BrClLaO2Y (space group R-3m) | ML-r2SCAN meta-GGA | electron effective mass: 1.98 m_0
CaF3Cu5 (space group P21/m) | ML-r2SCAN meta-GGA | formation energy: -1.46 eV per atom
intermetallic Zr2Ta2Co3Cu (space group Cmcm) | ML-r2SCAN meta-GGA | unscreened plasma frequency: 2.56 eV
In0.6875Ga0.3125As/AlSb on InP(001) | ML-HSE06 + spin-orbit coupling (remark: this method failed a lab check) | hole barrier from In0.6875Ga0.3125As into AlSb: -0.41 eV
Mn2Ga3Bi6IrS15 (space group P21) | ML-r²SCAN and HSE06 | low-frequency dielectric constant: 24.7
Ag2BeSiS4 (space group Pmn21), S on Be's site, in the growth that favours it most | ML-r²SCAN with HSE06 band edges (remark: further charges may be stable) | E_form (E_F at midgap): 1.44 eV
La10Te19 (space group P42/n), (001) surface | ML-RPBE | ΔE_H (RPBE): 0.54 eV
melt-quenched amorphous Si14.5Ti13.4B6.5O65.6 | ML-r2SCAN meta-GGA (remark: a learned potential made the glass) | dielectric constant κ (static): 7.8